Compound & Space group & Functional & √⟨v_F²⟩ [×10⁵ m/s] \\
\hline
Zr₃PtAu₂ & No. 51 & ML-r²SCAN & 3.5 \\